Estimated by a model fitted to DFT

When the +6 state of the interstitial Mo atom in ZrO2 (monoclinic) is calculated with ML-estimated HSE06, the kinetic barrier to long-range diffusion is 2.2 eV.
We ran ML-r2SCAN on Ca_C + V_C complex carrying total charge -4 in SiC in F-43m (3C) and found that its energy barrier for diffusion (excluding formation) is 4.66 eV.